# A fitted model's guesses for real and hypothetical materials

[ML-r²SCAN] cubic SrY4Zn5 (Pm-3m): unscreened plasma energy of free electrons = 3.67 eV
[ML-r²SCAN] Sr2Mg3Pt5 (P31m): unscreened plasma energy of free electrons = 3.63 eV
[ML-r²SCAN] orthorhombic YbPdGe (Pnma): unscreened plasma energy of free electrons = 3.04 eV
[ML-r²SCAN] Mg2Mn2Ga2Ni3 (P-1): unscreened plasma energy of free electrons = 3.37 eV
[ML-r²SCAN] ScCo2In (P4/mmm): unscreened plasma energy of free electrons = 2.32 eV
[ML-r²SCAN+rVV10] orthorhombic GaSnSe3 (Cmc21): unscreened plasma energy of free electrons = 2.14 eV
[ML-r²SCAN] tetragonal Ba2Pt3AlGe4 (P-4m2): unscreened plasma energy of free electrons = 4.45 eV
[ML-r²SCAN] rhombohedral NaFe12B6 (R-3m): unscreened plasma energy of free electrons = 3.13 eV
[ML-r²SCAN] rhombohedral Co6C3N (R3): unscreened plasma energy of free electrons = 2.23 eV
[ML-r²SCAN] orthorhombic Sc2AgCr2 (Immm): unscreened plasma energy of free electrons = 2.60 eV
[ML-r²SCAN] orthorhombic GdZr2Si4 (Immm): unscreened plasma energy of free electrons = 3.36 eV
[ML-r²SCAN+rVV10] tetragonal In4As3Te (I-42m): unscreened plasma energy of free electrons = 3.40 eV
[ML-r²SCAN] tetragonal FeCoB (P4/mbm): unscreened plasma energy of free electrons = 4.38 eV
[ML-r²SCAN] hexagonal SrIn2Nb3 (P6/mmm): unscreened plasma energy of free electrons = 3.56 eV
[ML-r²SCAN] monoclinic MgSc2Au8 (C2/m): unscreened plasma energy of free electrons = 4.40 eV
[ML-r²SCAN] cubic LaSc3Cu (Pm-3m): unscreened plasma energy of free electrons = 2.60 eV
[ML-r²SCAN] GaCu10SnGe2 (Amm2): unscreened plasma energy of free electrons = 6.07 eV
[ML-r²SCAN] CaRh3Ni8 (R3m): unscreened plasma energy of free electrons = 3.50 eV
[ML-r²SCAN] triclinic MgRhSn (P-1): unscreened plasma energy of free electrons = 3.49 eV
[ML-r²SCAN] tetragonal Ge5TaSi4 (P4/m): unscreened plasma energy of free electrons = 3.03 eV
[ML-r²SCAN+U] NiPdO2 (R-3m): unscreened plasma energy of free electrons = 4.33 eV
[ML-r²SCAN] tetragonal ThAu2Sn (I4/mmm): unscreened plasma energy of free electrons = 5.42 eV
[ML-r²SCAN] orthorhombic Sm3Al3Ni2Au (Pnma): unscreened plasma energy of free electrons = 2.86 eV
[ML-r²SCAN] cubic Mn3AlSb (Pm-3m): unscreened plasma energy of free electrons = 3.25 eV
[ML-r²SCAN] monoclinic Lu2Ti4Si3O3 (C2/c): unscreened plasma energy of free electrons = 2.05 eV
[ML-r²SCAN] monoclinic Ca11Al24ZnAg3Pd (C2/m): unscreened plasma energy of free electrons = 3.04 eV
[ML-r²SCAN] AlAu4Cu5 (P4/mmm): unscreened plasma energy of free electrons = 7.39 eV
[ML-r²SCAN] BaGa2InSn (P4/nmm): unscreened plasma energy of free electrons = 4.49 eV
[ML-r²SCAN+rVV10] monoclinic Y6InGe2Te3 (C2/m): unscreened plasma energy of free electrons = 2.09 eV
[ML-r²SCAN] La4MgAg5 (Immm): unscreened plasma energy of free electrons = 3.23 eV
[ML-r²SCAN] tetragonal Pd7SnSb2Se2 (I4/mmm): unscreened plasma energy of free electrons = 4.20 eV
[ML-r²SCAN] tetragonal YPdAsO (P4/nmm): unscreened plasma energy of free electrons = 4.10 eV